Neural-network predictions (not simulated directly).

Pd(100)–monolayer MoSi2N4 interface by ML-r2SCAN+rVV10 with HSE06 band edges (remark: this method failed a lab check) → electron barrier 0.50 eV
Co(10-10)–monolayer SnSe interface by ML-r2SCAN+rVV10 with HSE06 band edges (remark: this method failed a lab check) → electron barrier 0.52 eV
Cu(110)–monolayer GeSe interface by ML-r2SCAN+rVV10 with HSE06 band edges (remark: this method failed a lab check) → electron barrier 0.86 eV
As(0001)–monolayer PtS2 interface by ML-r2SCAN+rVV10 with HSE06 band edges (remark: this method failed a lab check) → electron barrier 0.43 eV
Fe(110)–monolayer PbI2 interface by ML-r2SCAN+rVV10 with HSE06 band edges (remark: this method failed a lab check) → electron barrier 0.66 eV
monolayer SnSe2 on Pd(110) by ML-r2SCAN+rVV10 with HSE06 band edges (remark: this method failed a lab check) → electron barrier 0.18 eV
Ir(100)–monolayer SnSe interface by ML-r2SCAN+rVV10 with HSE06 band edges (remark: this method failed a lab check) → electron barrier 0.59 eV
Al(100)–monolayer PtSe2 interface by ML-r2SCAN+rVV10 with HSE06 band edges (remark: this method failed a lab check) → electron barrier 0.94 eV
monolayer HfS2 on Nb(110) by ML-r2SCAN+rVV10 with HSE06 band edges (remark: this method failed a lab check) → electron barrier 0.44 eV
monolayer SnS2 on Rh(100) by ML-r2SCAN+rVV10 with HSE06 band edges (remark: this method failed a lab check) → electron barrier 0.68 eV
Au(110)–monolayer MoTe2 interface by ML-r2SCAN+rVV10 with HSE06 band edges (remark: this method failed a lab check) → electron barrier 0.54 eV
Re(0001)–monolayer InSe interface by ML-r2SCAN+rVV10 with HSE06 band edges (remark: this method failed a lab check) → electron barrier 0.68 eV
PdBi2–monolayer ZrNCl interface by ML-r2SCAN+rVV10 with HSE06 band edges (remark: this method failed a lab check) → electron barrier 0.14 eV
Sn(101)–monolayer GeS interface by ML-r2SCAN+rVV10 with HSE06 band edges (remark: this method failed a lab check) → electron barrier 1.02 eV
WSi2(110)–monolayer Sb2Te3 interface by ML-r2SCAN+rVV10 with HSE06 band edges (remark: this method failed a lab check) → electron barrier -0.22 eV
Ta(110)–monolayer PbI2 interface by ML-r2SCAN+rVV10 with HSE06 band edges (remark: this method failed a lab check) → electron barrier 1.12 eV